{"compound": "glassy GaS (atomic ratio Ga:S = 36:64)", "method": "ML-r²SCAN+rVV10", "remark": "a learned potential made the glass", "formation energy [eV/atom]": -0.6}
{"compound": "amorphous Zn52Al30La18 oxide", "method": "ML-r²SCAN+rVV10", "remark": "a learned potential made the glass", "formation energy [eV/atom]": -2.6}
{"compound": "amorphous Si41Bi39Sb20 oxide", "method": "ML-r²SCAN+rVV10", "remark": "a learned potential made the glass", "formation energy [eV/atom]": -2.1}
{"compound": "melt-quenched amorphous NiMoSi (atomic ratio Ni:Mo:Si = 79:15:6)", "method": "ML-DFT-r2SCAN", "remark": "a learned potential made the glass", "formation energy [eV/atom]": 0.0}
{"compound": "glassy Si–P–Mg–O (24.8 at.% Si, 6 at.% P, 2.3 at.% Mg and 66.9 at.% O)", "method": "ML-r²SCAN+rVV10", "remark": "a learned potential made the glass", "formation energy [eV/atom]": -2.8}
{"compound": "glassy B–Sr–O (34.7 at.% B, 6.6 at.% Sr and 58.7 at.% O)", "method": "ML-r²SCAN+rVV10", "remark": "a learned potential made the glass", "formation energy [eV/atom]": -2.7}
{"compound": "glassy Nb–Hf–O (21.7 at.% Nb, 8 at.% Hf and 70.3 at.% O)", "method": "ML-r²SCAN+rVV10", "remark": "a learned potential made the glass", "formation energy [eV/atom]": -3.1}
{"compound": "amorphous Ga57Ti43 oxide", "method": "ML-r²SCAN+rVV10", "remark": "a learned potential made the glass", "formation energy [eV/atom]": -2.6}
{"compound": "glassy Hf–Si–Mg–Ti–O–N (29.7 at.% Hf, 4.3 at.% Si, 3.5 at.% Mg, 1.6 at.% Ti, 33.5 at.% O and 27.4 at.% N)", "method": "ML-r²SCAN+rVV10", "remark": "a learned potential made the glass", "formation energy [eV/atom]": -2.7}
{"compound": "amorphous Al64Ca36 oxide", "method": "ML-r²SCAN+rVV10", "remark": "a learned potential made the glass", "formation energy [eV/atom]": -3.3}
{"compound": "amorphous Al73Ca18Si9 oxynitride with 50% N", "method": "ML-r²SCAN+rVV10", "remark": "a learned potential made the glass", "formation energy [eV/atom]": -2.2}
{"compound": "glassy Sn–In–Ga–O (18.2 at.% Sn, 10.2 at.% In, 8 at.% Ga and 63.6 at.% O)", "method": "ML-r²SCAN+rVV10", "remark": "a learned potential made the glass", "formation energy [eV/atom]": -1.8}
{"compound": "amorphous Zn54Ga24Zr22 oxide", "method": "ML-r²SCAN+rVV10", "remark": "a learned potential made the glass", "formation energy [eV/atom]": -2.2}
{"compound": "amorphous Sb23S36Te41", "method": "ML-r²SCAN+rVV10", "remark": "a learned potential made the glass", "formation energy [eV/atom]": 0.0}
{"compound": "glassy Si–B–P–O (22.7 at.% Si, 5.7 at.% B, 5 at.% P and 66.6 at.% O)", "method": "ML-r²SCAN+rVV10", "remark": "a learned potential made the glass", "formation energy [eV/atom]": -2.8}
{"compound": "amorphous Si73Ta27 oxide", "method": "ML-r²SCAN+rVV10", "remark": "a learned potential made the glass", "formation energy [eV/atom]": -3.0}
{"compound": "amorphous Ge27Se34Te39", "method": "ML-r²SCAN+rVV10", "remark": "a learned potential made the glass", "formation energy [eV/atom]": -0.1}
{"compound": "glassy Al–Zr–In–O (16.1 at.% Al, 13.1 at.% Zr, 8.2 at.% In and 62.6 at.% O)", "method": "ML-r²SCAN+rVV10", "remark": "a learned potential made the glass", "formation energy [eV/atom]": -3.1}
{"compound": "glassy Sn–Si–Zn–Ga–O (14 at.% Sn, 9.6 at.% Si, 8.5 at.% Zn, 4.8 at.% Ga and 63 at.% O)", "method": "ML-r²SCAN+rVV10", "remark": "a learned potential made the glass", "formation energy [eV/atom]": -2.1}
{"compound": "amorphous As52Te38Se10", "method": "ML-r²SCAN+rVV10", "remark": "a learned potential made the glass", "formation energy [eV/atom]": 0.1}
{"compound": "amorphous Si55W45 oxide", "method": "ML-r²SCAN+rVV10", "remark": "a learned potential made the glass", "formation energy [eV/atom]": -2.5}
{"compound": "melt-quenched amorphous TiCo (atomic ratio Ti:Co = 76:24)", "method": "ML-DFT-r2SCAN", "remark": "a learned potential made the glass", "formation energy [eV/atom]": -0.1}
{"compound": "glassy Zr–Y–Si–O–N (26 at.% Zr, 10.1 at.% Y, 4.5 at.% Si, 26.1 at.% O and 33.3 at.% N)", "method": "ML-r²SCAN+rVV10", "remark": "a learned potential made the glass", "formation energy [eV/atom]": -2.5}
{"compound": "melt-quenched amorphous FeCaB (atomic ratio Fe:Ca:B = 69:20:11)", "method": "ML-DFT-r2SCAN", "remark": "a learned potential made the glass", "formation energy [eV/atom]": 0.1}
{"compound": "glassy SnGeTe (atomic ratio Sn:Ge:Te = 18:62:20)", "method": "ML-r²SCAN+rVV10", "remark": "a learned potential made the glass", "formation energy [eV/atom]": 0.1}
{"compound": "glassy SiB:H (60 at.% Si, 25 at.% B and 15 at.% H, 3.434 g/cc)", "method": "ML-r²SCAN+rVV10", "remark": "a learned potential made the glass", "formation energy [eV/atom]": 0.4}
{"compound": "glassy TiCoN (atomic ratio Ti:Co:N = 58:22:20)", "method": "ML-DFT-r2SCAN", "remark": "a learned potential made the glass", "formation energy [eV/atom]": -0.7}
{"compound": "glassy NbBN (atomic ratio Nb:B:N = 17:38:45)", "method": "ML-DFT-r2SCAN", "remark": "a learned potential made the glass", "formation energy [eV/atom]": -1.0}
{"compound": "glassy Hf–Ti–La–O (20.8 at.% Hf, 8.5 at.% Ti, 4.8 at.% La and 65.9 at.% O)", "method": "ML-r²SCAN+rVV10", "remark": "a learned potential made the glass", "formation energy [eV/atom]": -3.7}
{"compound": "amorphous Mn37Fe39B24", "method": "ML-DFT-r2SCAN", "remark": "a learned potential made the glass", "formation energy [eV/atom]": 0.0}
{"compound": "amorphous Ca21Sb45Te26Se8", "method": "ML-r²SCAN+rVV10", "remark": "a learned potential made the glass", "formation energy [eV/atom]": -0.4}
{"compound": "glassy AgAsSe (atomic ratio Ag:As:Se = 20:45:35)", "method": "ML-r²SCAN+rVV10", "remark": "a learned potential made the glass", "formation energy [eV/atom]": 0.0}